Output of a DFT surrogate for real and hypothetical materials (not simulated directly)

ML-HSE06 run on amorphous Si10Se77S13 (remark: a learned potential made the glass) finished: predicted band gap Eg excluding band-tail states = 2.42 eV
ML-HSE06 run on amorphous (TiO2)0.627(SiO2)0.292(Al2O3)0.081 (remark: a learned potential made the glass) finished: predicted bandgap with tail states = 4.16 eV
ML-r2SCAN run on amorphous (SiO2)0.85(TiO2)0.15 (remark: a learned potential made the glass) finished: predicted bandgap with tail states = 3.94 eV
ML-r²SCAN+D3 run on amorphous Si9As44Te10Se37 (remark: a learned potential made the glass) finished: predicted band gap Eg excluding band-tail states = 1.56 eV
ML-HSE06 run on amorphous As24Ge14Si5S57 (remark: a learned potential made the glass) finished: predicted band gap Eg excluding band-tail states = 2.77 eV
ML-HSE06 run on amorphous Y50Si33Al11Ti6 oxide (remark: a learned potential made the glass) finished: predicted bandgap with tail states = 4.92 eV
ML-r2SCAN run on amorphous Si95Y5 oxide (remark: a learned potential made the glass) finished: predicted bandgap with tail states = 5.18 eV
ML-HSE06 run on amorphous As77Ti23 oxide (remark: a learned potential made the glass) finished: predicted bandgap with tail states = 4.31 eV
ML-r²SCAN+D3 run on amorphous Si12S88 (remark: a learned potential made the glass) finished: predicted band gap Eg excluding band-tail states = 2.63 eV
ML-r2SCAN run on amorphous S63Ta29Ti8 oxide (remark: a learned potential made the glass) finished: predicted bandgap with tail states = 3.06 eV
ML-r2SCAN run on amorphous GaO0.797N0.468 (remark: a learned potential made the glass) finished: predicted bandgap with tail states = 2.30 eV
ML-HSE06 run on amorphous (Al2O3)0.704(La2O3)0.148(SiO2)0.148 (remark: a learned potential made the glass) finished: predicted bandgap with tail states = 5.37 eV